# A fitted model's guesses for materials that may not exist

CoTeSe in P3m1 / ML-r2SCAN+rVV10 / optical absorption per unit volume of a small spherical particle in water between 400 and 700 nm: 16.6 μm²/μm³
Ni5MgP in P4/mmm / ML-r2SCAN / optical absorption per unit volume of a small spherical particle in water between 400 and 700 nm: 17.5 μm²/μm³
Ti5C4 in R-3m / ML-r2SCAN / optical absorption per unit volume of a small spherical particle in water between 400 and 700 nm: 12.8 μm²/μm³
Au9Sc2Sr in R-3m / ML-r2SCAN / optical absorption per unit volume of a small spherical particle in water between 400 and 700 nm: 23.7 μm²/μm³
Ru3ScB in R-3m / ML-r2SCAN / optical absorption per unit volume of a small spherical particle in water between 400 and 700 nm: 11.0 μm²/μm³
Ti6ReIn in R-3m / ML-r2SCAN / optical absorption per unit volume of a small spherical particle in water between 400 and 700 nm: 12.1 μm²/μm³
Ni2AgLa in Fm-3m / ML-r2SCAN / optical absorption per unit volume of a small spherical particle in water between 400 and 700 nm: 16.1 μm²/μm³
CaCo3 in P63/mmc / ML-r2SCAN / optical absorption per unit volume of a small spherical particle in water between 400 and 700 nm: 16.8 μm²/μm³
CaRh2Sb3 in Cmcm / ML-r2SCAN / optical absorption per unit volume of a small spherical particle in water between 400 and 700 nm: 16.7 μm²/μm³
Au4In5 in P-1 / ML-r2SCAN / optical absorption per unit volume of a small spherical particle in water between 400 and 700 nm: 10.1 μm²/μm³
MnTiYSi2 in I-4m2 / ML-r2SCAN / optical absorption per unit volume of a small spherical particle in water between 400 and 700 nm: 13.9 μm²/μm³
Cu37Tl3Sc3S25 in P2_1/m / ML-r2SCAN / optical absorption per unit volume of a small spherical particle in water between 400 and 700 nm: 8.16 μm²/μm³
Ir3Ga2Zn4La4Ba in P3m1 / ML-r2SCAN / optical absorption per unit volume of a small spherical particle in water between 400 and 700 nm: 17.6 μm²/μm³
AgRu3Sc4 in R-3m / ML-r2SCAN / optical absorption per unit volume of a small spherical particle in water between 400 and 700 nm: 16.9 μm²/μm³
Sn3PdSr in I4mm / ML-r2SCAN / optical absorption per unit volume of a small spherical particle in water between 400 and 700 nm: 13.7 μm²/μm³
GaCo2Sm3 in P4/mmm / ML-r2SCAN / optical absorption per unit volume of a small spherical particle in water between 400 and 700 nm: 12.6 μm²/μm³
Bi4CuY2 in P-4m2 / ML-r2SCAN+rVV10 / optical absorption per unit volume of a small spherical particle in water between 400 and 700 nm: 14.7 μm²/μm³
ordered YPt2In0.5Al0.5 in P-3m1 / ML-r2SCAN / optical absorption per unit volume of a small spherical particle in water between 400 and 700 nm: 22.1 μm²/μm³
Pd4BaGe4 in R-3 / ML-r2SCAN / optical absorption per unit volume of a small spherical particle in water between 400 and 700 nm: 16.7 μm²/μm³
Al6Ni6Ti in Immm / ML-r2SCAN / optical absorption per unit volume of a small spherical particle in water between 400 and 700 nm: 18.1 μm²/μm³
CrMn2Si in F-43m / ML-r2SCAN / optical absorption per unit volume of a small spherical particle in water between 400 and 700 nm: 11.0 μm²/μm³
Nb2Pd2In in P4/mbm / ML-r2SCAN / optical absorption per unit volume of a small spherical particle in water between 400 and 700 nm: 12.2 μm²/μm³
Zn7Rh5Al in Imm2 / ML-r2SCAN / optical absorption per unit volume of a small spherical particle in water between 400 and 700 nm: 19.4 μm²/μm³
SrPdPbGe2 in I-4m2 / ML-r2SCAN / optical absorption per unit volume of a small spherical particle in water between 400 and 700 nm: 15.0 μm²/μm³